NaCl(100) (Fm-3m) on a CaNb2O6(010) (Pbcn) substrate by ML-r²SCAN+rVV10 with HSE06 band edges => VBM of NaCl relative to CaNb2O6 0.05 eV
Y2O3(110) (Ia-3) on a LaAlO3(0001) (R-3c) substrate, fit 3 by ML-r²SCAN+rVV10 with HSE06 band edges => VBM of Y2O3 relative to LaAlO3 0.48 eV
Sr2GeSe4(010) (Ama2) on an AlInN2(100) (Pmc2_1) [wurtzite (11-20)] substrate, fit 3 by ML-r²SCAN+rVV10 with HSE06 band edges => VBM of Sr2GeSe4 relative to AlInN2 -0.16 eV
LiF(100) (Fm-3m) on a BeO(11-20) (P6_3mc) substrate, fit 3 by ML-r²SCAN+rVV10 with HSE06 band edges => VBM of LiF relative to BeO -2.27 eV
CdS(110) (F-43m) on a Si(110) (Fd-3m) substrate, fit 2 by ML-r²SCAN+rVV10 with HSE06 band edges => VBM of CdS relative to Si -1.57 eV
Cmc21 Gd3GaO6(110) on P2/c GdTaO4(001) by ML-r²SCAN+rVV10 with HSE06 band edges (remark: 4f levels left out) => VBM of Gd3GaO6 relative to GdTaO4 0.83 eV
LaOCl(001) (P4/nmm) on a Bi2In4S9(100) (P2_1/m) substrate by ML-r²SCAN+rVV10 with HSE06 band edges => VBM of LaOCl relative to Bi2In4S9 -0.86 eV
ZnO(11-20) (P6_3mc) on a BP(110) (F-43m) substrate by ML-r²SCAN+rVV10 with HSE06 band edges => VBM of ZnO relative to BP -2.08 eV